Formula	Space group	Functional	Hydrostatic bulk modulus [GPa]
orthorhombic Ca$_{3}$Pt$_{2}$Zn$_{9}$	Immm, orthorhombic	ML-r²SCAN	73
DyPtAl	Pnma	ML-r²SCAN	123
orthorhombic Sc$_{5}$HfGa$_{6}$	Immm, orthorhombic	ML-r²SCAN	88
rhombohedral LaSbTe$_{3}$	R3m, rhombohedral	ML-r2SCAN+rVV10	28
tetragonal Pt$_{5}$PdSn	P4/mmm, tetragonal	ML-r²SCAN	211
TbPt3Al2	No. 194	ML-r²SCAN	157
Mn3Ga8Ru3Rh3Au7	P2/m	ML-r²SCAN	154
tetragonal CaScPt	P4/nmm, tetragonal	ML-r²SCAN	60
tetragonal CsBaNa$_{6}$Ca$_{6}$	I-4m2, tetragonal	ML-r²SCAN	9
CaIrRuB2	No. 119	ML-r²SCAN	90
trigonal Ta$_{4}$Ag$_{3}$Al$_{4}$C$_{2}$	P-3m1, trigonal	ML-r²SCAN	156
rhombohedral Be$_{6}$BCl$_{3}$F$_{12}$	R-3m, rhombohedral	ML-r²SCAN	17
triclinic C$_{18}$H$_{20}$Mn$_{2}$N$_{4}$O$_{6}$V$_{2}$	P-1, triclinic	ML-r2SCAN+rVV10	15
ScMoCo2	Fm-3m	ML-r²SCAN	157
MnNi2PdN	P4/mmm	ML-r²SCAN	195
Sr8La4RuPt2S	P-1	ML-r²SCAN	22
orthorhombic Cr$_{6}$Si$_{5}$	Ibam, orthorhombic	ML-r²SCAN	132
monoclinic BaCr(VO$_{4}$)$_{2}$	C2/m, monoclinic	ML-r2SCAN+U	58
cubic HfCoTeIn	F-43m, cubic	ML-r²SCAN	98
triclinic MgZrBi$_{2}$O$_{6}$	P-1, triclinic	ML-r²SCAN	79
orthorhombic Ho$_{3}$BiO$_{7}$	C222$_{1}$, orthorhombic	ML-r²SCAN	151
tetragonal ordered BaCa$_{0.5}$Sr$_{1.5}$Bi$_{2}$	P-4m2, tetragonal	ML-r2SCAN+rVV10	26
triclinic C$_{17}$H$_{15}$N$_{7}$O	P-1, triclinic	ML-r²SCAN	10
K3SmV2S8	Imma	ML-r2SCAN+rVV10	24
orthorhombic PrGa$_{3}$(BO$_{3}$)$_{4}$	Pnma, orthorhombic	ML-r²SCAN	184
triclinic Fe$_{4}$Ge$_{2}$SbO$_{12}$	P1, triclinic	ML-r2SCAN+U	185
Cs3AcMnH8	I4/mcm	ML-r²SCAN	19
orthorhombic NbWMo$_{2}$B$_{4}$	Amm2, orthorhombic	ML-r²SCAN	320
monoclinic ordered Zr$_{0.5}$Ti$_{0.5}$NiSn	Pm, monoclinic	ML-r²SCAN	135
cubic Ba$_{3}$Cu$_{2}$Ag$_{4}$F$_{3}$	P-43m, cubic	ML-r²SCAN	55
hexagonal YMnCo$_{3}$B	P6/mmm, hexagonal	ML-r²SCAN	146
cubic HgRh$_{5}$Se$_{8}$	F-43m, cubic	ML-r²SCAN	97